compound & space group & case & method & percentage contribution of tunneling to thermal conductivity \\
\hline
Ca2Se3 & Cmc21, No. 36 & at 300 K & ML-r2SCAN+rVV10 & 11.1 \\
O6Si4Sn & R-3c, No. 167 & at 300 K & ML-DFT (r2SCAN) & 9.3 \\
AlNaTe2 & C2, No. 5 & at 300 K & ML-DFT (r2SCAN) & 19.0 \\
La(CN2)Br & P21/m & at 300 K & ML-DFT (r2SCAN) & 5.7 \\
CuHgSe4Zn2 & I-42m, No. 121 & at 300 K & ML-r2SCAN+rVV10 & 3.9 \\
γ-Ni2O4Si & - & at 300 K & ML-r2SCAN+U & 1.5 \\
Hg2Se4Sn & P212121, No. 19 & at 300 K & ML-r2SCAN+rVV10 & 18.6 \\
As2Se5 & C2/m, No. 12 & at 300 K & ML-r2SCAN+rVV10 & 9.3 \\
Al4O7Zn & C2/c, No. 15 & at 300 K & ML-DFT (r2SCAN) & 17.9 \\
CaIrO6V & C2/c, No. 15 & at 300 K & ML-DFT (r2SCAN) & 7.9 \\
CaCd2Te3 & Immm, No. 71 & at 300 K & ML-r2SCAN+rVV10 & 17.5 \\
BaS8Sr3 & R3m, No. 160 & at 300 K & ML-r2SCAN+rVV10 & 10.5 \\
Ag2MgGeTe4 & Pna21 & at 300 K & ML-DFT (r2SCAN) & 17.3 \\
Cu4NpTe4 & I-42m, No. 121 & at 300 K & ML-DFT (r2SCAN) & 3.7 \\
Ce2O4Sn & Pnma, No. 62 & at 300 K & ML-r2SCAN+U & 12.0 \\
YSbO4 & I41/a & at 300 K & ML-DFT (r2SCAN) & 6.0 \\
MgSSeZn & P-43m, No. 215 & at 300 K & ML-DFT (r2SCAN) & 0.8 \\
Ba2Fe2O2S3 & C2/m, No. 12 & at 300 K & ML-r2SCAN+rVV10 & 5.4 \\
Cu2MgSnTe4 & I-4, No. 82 & at 300 K & ML-r2SCAN+rVV10 & 1.4 \\
KSnAsSe5 & Pbam & at 300 K & ML-r2SCAN+rVV10 & 36.1 \\
NiO8VW2 & P2/c, No. 13 & at 300 K & ML-DFT (r2SCAN) & 5.2 \\
KNaLiAs & P1 & at 300 K & ML-DFT (r2SCAN) & 14.8 \\
AuMg2S8Sc3 & R-3m, No. 166 & at 300 K & ML-DFT (r2SCAN) & 6.5 \\
Cl2Mg3S & Cc, No. 9 & at 300 K & ML-r2SCAN+rVV10 & 6.9 \\
O6RbTe2 & C2/m, No. 12 & at 300 K & ML-DFT (r2SCAN) & 15.2 \\
BaHNaO2 & P21, No. 4 & at 300 K & ML-DFT (r2SCAN) & 26.4 \\
CuMgPtO4 & Imma & at 300 K & ML-DFT (r2SCAN) & 1.0 \\
AcB3H12 & Fm-3c, No. 226 & at 300 K & ML-DFT (r2SCAN) & 16.2 \\
AgGaSe2SrTe & Cm, No. 8 & at 300 K & ML-r2SCAN+rVV10 & 24.0 \\
Cd6O5Se2Sr4Te3 & P21, No. 4 & at 300 K & ML-DFT (r2SCAN) & 17.4 \\
PbZnO2 & Pnnm & at 300 K & ML-DFT (r2SCAN) & 16.6 \\
MnO4Ti & Cm, No. 8 & at 300 K & ML-r2SCAN+U & 2.5 \\